# Neural-network predictions for possibly hypothetical materials

We ran ML-DFT (r2SCAN) on WB2 on GaP(001) and found that its energy per unit interface area is 1.69 J/m^2.
When the MoP/ZnSe(001) contact is calculated with ML-DFT (r2SCAN), the energy per unit interface area is 1.45 J/m^2.
We ran ML-DFT (r2SCAN) on the ScPd2Ga/AlN(000-1) contact and found that its energy per unit interface area is 1.42 J/m^2.
When the Y3Si5/6H-SiC(000-1) contact is calculated with ML-DFT (r2SCAN), the energy per unit interface area is 1.64 J/m^2.
We ran ML-DFT (r2SCAN) on HfZn2 on β-Ga2O3(100) and found that its energy per unit interface area is -1.89 J/m^2.
We ran ML-DFT (r2SCAN) on the Nb2AlC/β-Ga2O3(100) contact and found that its energy per unit interface area is -1.27 J/m^2.
We ran ML-DFT (r2SCAN) on Y5Ge3 on diamond(001) and found that its energy per unit interface area is 3.54 J/m^2.
When Ta2Ni on Si(001) is calculated with ML-DFT (r2SCAN), the energy per unit interface area is 0.17 J/m^2.